compound, symmetry, functional, effective mass of electrons [m_0]
Al2Cd8Te6S5, P-1, "ML-HSE06 with spin-orbit coupling where it matters, over all directions", 0.19
Se22H12Bi4, Pc, ML-r2SCAN+rVV10, 1.0
copper palladium oxide (CuPdO2), #98, ML-r²SCAN, 2.4
Y-Sc-Ni-Bi compound YScNi2Bi2, #6, ML-r2SCAN+rVV10, 0.7
K5Zn3In2Mo5F30, #74, ML-r2SCAN+U, 1.2
Ni2TmSbO6, #146, ML-r2SCAN+U, 0.4
KNaLi2S2, C2, ML-r²SCAN, 0.4
cesium sodium neptunium bromide (CsNaNpBr6), #163, ML-r2SCAN+rVV10, 40